Machine-learning estimates, not calculations

Ca on Ga's site next to a vacancy of Ga in zinc-blende GaAs (F-43m) was studied in surrogate HSE06, where its energy released by the reaction Ca_Ga(-1) + v_Ga(0) → Ca_Ga–v_Ga(-1) equals 0.6 eV. S occupying one O site as a nearest neighbour of Hf on the Si sublattice in α-quartz SiO2 was studied in estimated HSE06, where its binding energy (positive if they attract) (between neutral defects) equals 0.08 eV. Within estimated HSE06, Be occupying one C site immediately neighbouring the Be_C substitutional defect in C (Fd-3m) is found to have a charge-neutral pair binding energy of 4.23 eV. Within ML-predicted HSE06, Be on Si's site next to Na on Si's site in beta-Si3N4 (P63/m) is found to have an association energy for Be_Si(0) + Na_Si(0) → Be_Si–Na_Si(0) of 2.08 eV.